Surrogate-model predictions for possibly hypothetical materials (not first-principles results).

| formula | theory | remark | electron barrier height [eV] |
|---|---|---|---|
| Nb3Au on Ge(111) | ML-r2SCAN with HSE06 band edges | this method failed a lab check | 0.50 |
| Si(111) covered by Pd₃P | ML-r2SCAN with HSE06 band edges | this method failed a lab check | 0.59 |
| diamond(110) covered by Ni₂Si | ML-r2SCAN with HSE06 band edges | this method failed a lab check | 4.38 |
| ScPt on GaAs(110) | ML-r2SCAN with HSE06 band edges | this method failed a lab check | 0.49 |
| Hf2Cu on InGaAs2(001) | ML-r2SCAN with HSE06 band edges | this method failed a lab check | -0.18 |
| HfZn2 on InGaP2(001) | ML-r2SCAN with HSE06 band edges | this method failed a lab check | 0.73 |
| ZnSe(110) covered by WRh₃ | ML-r2SCAN with HSE06 band edges | this method failed a lab check | 0.91 |
| 6H-SiC(0001̄) covered by Hf₂Pd | ML-r2SCAN with HSE06 band edges | this method failed a lab check | 0.76 |
| 4H-SiC(0001̄) covered by Nb₃Ga | ML-r2SCAN with HSE06 band edges | this method failed a lab check | 1.48 |
| SiGe(110) covered by Hf₃Rh₅ | ML-r2SCAN with HSE06 band edges | this method failed a lab check | 0.70 |
| BP(001) covered by ScCo | ML-r2SCAN with HSE06 band edges | this method failed a lab check | 0.73 |
| diamond(110) covered by V₅Si₃ | ML-r2SCAN with HSE06 band edges | this method failed a lab check | 4.30 |
| N-terminated diamond(111) covered by Hf₅Si₃ | ML-r2SCAN with HSE06 band edges | this method failed a lab check | 1.17 |
| InGaP₂(110) covered by Ta₂Ni | ML-r2SCAN with HSE06 band edges | this method failed a lab check | 0.83 |
| ZnO(0001̄) covered by CaGe₂ | ML-r2SCAN with HSE06 band edges | this method failed a lab check | 0.19 |
| YPd3 on InAlAs2(001) | ML-r2SCAN with HSE06 band edges | this method failed a lab check | 0.51 |
| GaN(101̄0) covered by Nb₃Au₂ | ML-r2SCAN with HSE06 band edges | this method failed a lab check | 0.78 |
| Ge(110) covered by RuSb | ML-r2SCAN with HSE06 band edges | this method failed a lab check | 0.60 |
| InAlP₂(001) covered by Co₂Si | ML-r2SCAN with HSE06 band edges | this method failed a lab check | 1.15 |
| ScFe2 on AlGaN2(10-10) | ML-r2SCAN with HSE06 band edges | this method failed a lab check | 1.84 |
| 4H-SiC(0001) covered by NiZn | ML-r2SCAN with HSE06 band edges | this method failed a lab check | 1.37 |
| Ga₂AsSb(110) covered by Nb₃Au₂ | ML-r2SCAN with HSE06 band edges | this method failed a lab check | 0.13 |
| Sb on c-BN(001) | ML-r2SCAN with HSE06 band edges | this method failed a lab check | 3.11 |
| Hf3Si2 on AlGaN2(10-10) | ML-r2SCAN with HSE06 band edges | this method failed a lab check | 1.40 |
| α-Ga₂O₃(0001) covered by ScNiGa₂ | ML-r2SCAN with HSE06 band edges | this method failed a lab check | 0.05 |
| AlGaN₂(0001) covered by Ni₃Sn₄ | ML-r2SCAN with HSE06 band edges | this method failed a lab check | 1.71 |
| Rh on 4H-SiC(000-1) | ML-r2SCAN with HSE06 band edges | this method failed a lab check | 1.23 |
| Ti3Pd5 on AlAs(110) | ML-r2SCAN with HSE06 band edges | this method failed a lab check | 0.82 |
| AuCu on ZnTe(110) | ML-r2SCAN with HSE06 band edges | this method failed a lab check | 1.18 |
| Nb3Ir on Ge(110) | ML-r2SCAN with HSE06 band edges | this method failed a lab check | 0.53 |
| β-Ga₂O₃(001) covered by YCu₂ | ML-r2SCAN with HSE06 band edges | this method failed a lab check | -0.04 |
| Zn on O-terminated diamond(110) | ML-r2SCAN with HSE06 band edges | this method failed a lab check | 3.72 |